compound & theory & remark & static dielectric constant \\
\hline
SiO2-HfO2-GeO2 glass (28 mol% HfO2 and 26 mol% GeO2, balance SiO2) & ML-r2SCAN & a learned potential made the glass & 6.93 \\
amorphous La79Sb21 oxide & ML-r2SCAN & a learned potential made the glass & 22.9 \\
TiO2-HfO2-SiO2 glass (22 mol% HfO2 and 4 mol% SiO2, balance TiO2) & ML-r2SCAN & a learned potential made the glass & 25.8 \\
Ga2O3-SnO2-Bi2O3 glass (molar ratio 41.7:48.5:9.8) & ML-r2SCAN & a learned potential made the glass & 14.3 \\
W33Se31Ge27Te9 glass & ML-r2SCAN & a learned potential made the glass & 16.8 \\
La2O3-HfO2 glass (molar ratio 46:54) & ML-r2SCAN & a learned potential made the glass & 23.5 \\
SiO2-doped PbO glass (11 mol% SiO2) & ML-r2SCAN & a learned potential made the glass & 18.6 \\
Al0.53W0.25Zr0.22O1.76N0.15 glass & ML-r2SCAN & a learned potential made the glass & 12.4 \\
PbO-ZrO2-HfO2-P2O5 glass (molar ratio 39.6:37.4:16:7) & ML-r2SCAN & a learned potential made the glass & 18.9 \\
amorphous In62Y20Sc18 oxide & ML-r2SCAN & a learned potential made the glass & 17.3 \\
BaO-doped TeO2 glass (24 mol% BaO) & ML-r2SCAN & a learned potential made the glass & 17.8 \\
WO3-GeO2-SiO2-HfO2 glass (molar ratio 47:22:21:10) & ML-r2SCAN & a learned potential made the glass & 7.5 \\
amorphous Ti57Ta34P9 oxide & ML-r2SCAN & a learned potential made the glass & 21.4 \\
Bi2O3/Nb2O5/Ta2O5-doped ZrO2 glass (5.1 mol% Bi2O3, 4 mol% Nb2O5 and 4 mol% Ta2O5) & ML-r2SCAN & a learned potential made the glass & 24.4 \\
amorphous Al65Hf18Sr9Si8 oxide & ML-r2SCAN & a learned potential made the glass & 10.2 \\
Al0.82Mg0.12Ba0.06O1.15N0.17 glass & ML-r2SCAN & a learned potential made the glass & 9.2 \\
amorphous Ni72Al28 oxide & ML-r2SCAN & a learned potential made the glass & 11.1 \\
amorphous Si59Y41 oxide & ML-r2SCAN & a learned potential made the glass & 9.3 \\
ZnO-ZrO2-SiO2 glass (molar ratio 50:33:17) & ML-r2SCAN & a learned potential made the glass & 14.9 \\
Al46H34N20 glass (1.956 g/cm3) & ML-r2SCAN & a learned potential made the glass & 7.7 \\
SnO2-Ta2O5-Sc2O3 glass (molar ratio 78.8:10.9:10.3) & ML-r2SCAN & a learned potential made the glass & 16.0 \\
Al2O3-B2O3-CaO glass (molar ratio 71.4:19:9.5) & ML-r2SCAN & a learned potential made the glass & 7.7 \\
amorphous Si40Sb20Te30Se10 & ML-r2SCAN & a learned potential made the glass & 16.1 \\
Ta2O5-Nb2O5-HfO2 glass (molar ratio 53:20.9:26.1) & ML-r2SCAN & a learned potential made the glass & 19.2 \\